ML-r2SCAN+rVV10 with HSE06 band edges gives HfSe₂ monolayer/Tl(101̄0) (remark: this method failed a lab check) an n-SBH of 0.2 eV.
ML-r2SCAN and r2SCAN+rVV10 predicts that Zn₃Sn₅Se₂S₆ (space group P2₁/m, no. 11) has a high-frequency dielectric constant ε_∞ of 10.
ML-r²SCAN gives NaUO₃Cl (space group P2₁/m, no. 11) (at 300 kelvin) a k_L (no isotope scattering) of 1.4 W/(m K).
ML-r²SCAN gives the lutetium iron vanadium oxide Lu₁₅FeV₁₆O₆₄ (space group I4̄m2, no. 119) a predicted E_g of 2.3 eV.
ML-r2SCAN+rVV10 predicts that MgBAlTeSe₃ (space group P1, no. 1) has a compression modulus of 46 GPa.
ML-GGA-PBEsol predicts that the Ti-Ir-Au compound Ti₂IrAu₃ (space group P6₃/mmc, no. 194) has a modulus of rigidity of 56 GPa.
ML-r²SCAN predicts that BiRhWO6 (space group P3) has an electron band mass of 1.3 mₑ.
ML-r²SCAN predicts that LiCa₂La₇Sm₂S₁₂ (space group P2₁, no. 4) has a formation energy from the elements of -2.3 eV atom⁻¹.
ML-r2SCAN+rVV10 with HSE06 band edges predicts that Cu(001)/Sr-terminated orthorhombic perovskite-type SrHfO₃(101) has an n-SBH of 2.4 eV.
ML-r2SCAN+D3 gives amorphous Te-S (19 at.% S, balance Te) (remark: a learned potential made the glass) a predicted bandgap without tail states of 0.9 eV.
ML-r²SCAN gives a (130)-oriented surface of hafnium platinum arsenide Hf₆PtAs₄ (space group Cmcm, no. 63) a work function φ of 3.8 eV.
ML-r2SCAN+rVV10 predicts that amorphous P-Zr-N-H (29 at.% Zr, 28 at.% N and 6 at.% H, balance P, 2.179 g/cm3) (remark: a learned potential made the glass) has a modulus of elasticity in tension of 109 GPa.
an ML model of a dielectric-dependent hybrid with spin–orbit coupling gives the Ca₀.₅Sr₀.₅HfO₃–BiInO₃ heterointerface, (001) orientation, at the in-plane lattice constant of KTaO₃ (remark: this method failed a lab check) a VBM of the first layer relative to the second layer of -1.3 eV.
ML-PBEsol with spin–orbit coupling gives the Sc-Pd compound Sc₂Pd (space group I4/mmm, no. 139) an intrinsic resistivity at 300 K of 29 uOhm cm.
ML-r²SCAN gives BaAg2F8 (space group I422) a formation energy from the elements of -2.0 eV atom⁻¹.
ML-HSE gives Mn₄SeS₃(0001) (space group R3m, no. 160) (from the bulk band edges) a valence band maximum below the vacuum level of 7.1 eV.
an ML model of a learned potential gives amorphous lanthanum yttrium silicon oxide (Y/(La+Y+Si) = 0.26, Si/(La+Y+Si) = 0.19) a specific mass of 5.3 g cm⁻³.
ML-r2SCAN+rVV10 with HSE06 band edges predicts that CoAl(110)/rhombohedral perovskite-type LaAlO₃(101̄0) has an n-SBH of 1.9 eV.
ML-HSE gives InGa₆Sn₂SbSe₉S₂ (space group P1, no. 1) a predicted E_g of 2.0 eV.
ML-r²SCAN predicts that Al₄Si₃BN₉ (space group C2, no. 5) has a total (electronic + ionic) dielectric constant of 9.
ML-r2SCAN and r2SCAN+rVV10 gives C₁₂H₁₉O₄P (space group P2₁, no. 4) a total (electronic + ionic) dielectric constant of 3.6.
ML-HSE06 on a learned potential's paths gives migration of the copper vacancy in copper nickel oxide CuNi₃O₄ (space group C2/m, no. 12) (ion charge: 2, path: the easiest) an activation energy for migration of 1.2 eV.
ML-r²SCAN predicts that the point defect V(Y)[0] in yttrium sulfide Y₅S₇ (space group C2/m, no. 12) (yttrium chemical potential at its upper limit) has a formation energy of 2.9 eV.
ML-r2SCAN+rVV10 gives amorphous AlCaON (35.4 at.% Al, 11.2 at.% Ca, 31.5 at.% O and 21.9 at.% N) (remark: a learned potential made the glass) an E_form of -2.4 eV atom⁻¹.